Machine-learning estimates, not calculations

Task: estimate the surrogate HSE06 result for interstitial Si paired with a C interstitial in diamond cubic Si in Fd-3m, no. 227 (remark: shallow levels aren't counted).
Answer: (+/0) level's depth below the conduction band minimum 0.57 eV

Q: What does ML-HSE06 give for a Se-for-O substitution paired with a Cd-for-Zn substitution in wurtzite ZnO in P63mc, no. 186 (remark: shallow levels aren't counted)?
A: The (+/0) level's depth below the conduction band minimum is 1.93 eV.

Q: What does estimated HSE06 give for a Te-for-O substitution paired with a Ge-for-Sc substitution in bixbyite Sc2O3 (remark: shallow levels aren't counted)?
A: The (+/-) level's depth below the conduction band minimum is 1.63 eV.

Q: What does surrogate HSE06 give for a Co interstitial paired with a Zn-for-Y substitution in cubic Y2O3 (remark: shallow levels aren't counted)?
A: The (2-/3-) level's depth below the conduction band minimum is 0.26 eV.

Q: What does ML-predicted HSE06 give for a Sc-for-Ga substitution paired with a Mo-for-Ga substitution in beta-Ga2O3 in C2/m, no. 12 (remark: shallow levels aren't counted)?
A: The (2+/+) level's depth below the conduction band minimum is 2.14 eV.

Q: What does surrogate HSE06 give for a Se-for-O substitution paired with a N-for-O substitution in c-In2O3 (remark: shallow levels aren't counted)?
A: The (6+/5+) level's depth below the conduction band minimum is 2.32 eV.

Q: What does ML-estimated HSE06 give for a Fe interstitial paired with an Al-for-Hf substitution in baddeleyite-type HfO2 (remark: shallow levels aren't counted)?
A: The (0/-) level's depth below the conduction band minimum is 1.66 eV.

Task: estimate the estimated HSE06 result for interstitial Al paired with a Se-for-N substitution in wurtzite AlN (remark: shallow levels aren't counted).
Answer: (+/0) level's depth below the conduction band minimum 1.18 eV

Q: What does ML-estimated HSE06 give for a Mn interstitial paired with a P-for-In substitution in ZnGaInO4 in P2/m, no. 10 (ordered alloy structure) (remark: shallow levels aren't counted)?
A: The (+/0) level's depth below the conduction band minimum is 0.09 eV.

Q: What does estimated HSE06 give for a Zr-for-Si substitution paired with an In-for-Si substitution in beta-Si3N4 in P63/m, no. 176 (remark: shallow levels aren't counted)?
A: The (0/-) level's depth below the conduction band minimum is 5.18 eV.

Q: What does ML-predicted HSE06 give for an As-for-Zr substitution paired with an Al-for-Zr substitution in ordered Hf0.5Zr0.5O2 in Pc, no. 7 (ordered alloy structure) (remark: shallow levels aren't counted)?
A: The (0/2-) level's depth below the conduction band minimum is 2 eV.

Q: What does ML-HSE06 give for a Sc-for-Zr substitution paired with a Re-for-Zr substitution in baddeleyite (ZrO2) (remark: shallow levels aren't counted)?
A: The (0/-) level's depth below the conduction band minimum is 1.31 eV.

Task: estimate the estimated HSE06 result for a N-for-S substitution paired with an In-for-Mo substitution in molybdenite (MoS2) in P63/mmc, no. 194 (remark: shallow levels aren't counted).
Answer: (2-/3-) level's depth below the conduction band minimum 0.29 eV

Task: estimate the ML-HSE06 result for a P-for-O substitution paired with a Mg-for-Al substitution in α-Al2O3 in R-3c, no. 167 (remark: shallow levels aren't counted).
Answer: (2+/+) level's depth below the conduction band minimum 5.66 eV

Q: What does ML-HSE06 give for O on Ge's site next to interstitial H in diamond-cubic Ge in Fd-3m (remark: shallow levels aren't counted)?
A: The (+/-) level's depth below the conduction band minimum is 0.22 eV.

Q: What does ML-estimated HSE06 give for a C interstitial paired with a C-for-La substitution in hexagonal La2O3 (remark: shallow levels aren't counted)?
A: The (5+/3+) level's depth below the conduction band minimum is 3.04 eV.

Q: What does estimated HSE06 give for a W-for-Zr substitution paired with a Ga-for-O substitution in ZrSiO4 in I41/amd, no. 141 (remark: shallow levels aren't counted)?
A: The (3+/2+) level's depth below the conduction band minimum is 4.16 eV.

Q: What does ML-predicted HSE06 give for F on C's site next to Mg on Si's site in 4H-SiC in P63mc (remark: shallow levels aren't counted)?
A: The (+/0) level's depth below the conduction band minimum is 1.31 eV.

Task: estimate the estimated HSE06 result for Bi on C's site next to interstitial Na in C in Fd-3m (remark: shallow levels aren't counted).
Answer: (+/0) level's depth below the conduction band minimum 2.74 eV

Task: estimate the ML-estimated HSE06 result for a Cr interstitial paired with a Cl interstitial in fluorite CeO2 (remark: shallow levels aren't counted).
Answer: (4+/3+) level's depth below the conduction band minimum 1.76 eV

Q: What does ML-predicted HSE06 give for a Ca-for-B substitution paired with a C-for-B substitution in BN in F-43m, no. 216 (remark: shallow levels aren't counted)?
A: The (0/2-) level's depth below the conduction band minimum is 0.27 eV.

Q: What does ML-HSE06 give for a Sr-for-W substitution paired with a Mg-for-W substitution in 2H-WS2 (remark: shallow levels aren't counted)?
A: The (0/-) level's depth below the conduction band minimum is 0.87 eV.

Q: What does estimated HSE06 give for a Na interstitial paired with a Cu-for-In substitution in cubic InP in F-43m, no. 216 (remark: shallow levels aren't counted)?
A: The (0/-) level's depth below the conduction band minimum is 1.21 eV.

Task: estimate the ML-estimated HSE06 result for F on As's site next to interstitial Li in zinc-blende AlAs in F-43m (remark: shallow levels aren't counted).
Answer: (3+/+) level's depth below the conduction band minimum 1.63 eV

Task: estimate the ML-estimated HSE06 result for a Mn-for-Ga substitution paired with a Ga-on-N antisite defect in wurtzite GaN (remark: shallow levels aren't counted).
Answer: (4+/3+) level's depth below the conduction band minimum 2.84 eV

Task: estimate the ML-predicted HSE06 result for a Ti-for-Hf substitution paired with an Ag-for-Si substitution in zircon-type HfSiO4 (remark: shallow levels aren't counted).
Answer: (-/2-) level's depth below the conduction band minimum 5.09 eV

Task: estimate the surrogate HSE06 result for a Cu interstitial paired with a P-for-Si substitution in quartz (SiO2) in P3221, no. 154 (remark: shallow levels aren't counted).
Answer: (3+/2+) level's depth below the conduction band minimum 7.14 eV

Task: estimate the ML-predicted HSE06 result for a Mn interstitial paired with a La-for-Sr substitution in antiferrodistortive TiSrO3 (remark: shallow levels aren't counted).
Answer: (2+/+) level's depth below the conduction band minimum 0.68 eV

Task: estimate the estimated HSE06 result for a Ti-for-W substitution paired with an Al-for-W substitution in 2H-WSe2 (remark: shallow levels aren't counted).
Answer: (2-/3-) level's depth below the conduction band minimum 0.54 eV

Task: estimate the ML-estimated HSE06 result for Si on As's site next to interstitial N in zinc-blende GaAs in F-43m (remark: shallow levels aren't counted).
Answer: (-/2-) level's depth below the conduction band minimum 0.13 eV